Estimated by a model fitted to DFT

## hafnia (HfO2) (#29), B dopant on a Hf site complexed with a Lu dopant on a Hf site (B_Hf–Lu_Hf)
ML-HSE06 results
remark: shallow levels aren't counted
transition level above valence band (+1/0): 0.72 eV